# Estimates from a network trained on simulations for known or invented materials (not simulated directly)

crystal & space group & case & functional & DFT-r2SCAN adsorption energy of atomic hydrogen [eV] \\
\hline
V$_{3}$Cr$_{2}$B$_{7}$Ir$_{6}$Rh$_{16}$ & Fm$\bar{3}$m & (110) surface & ML-DFT-r2SCAN & -0.8 \\
NiTe$_{2}$ & P$\bar{3}$m1 & (0001) surface & ML-DFT-r2SCAN & 0.5 \\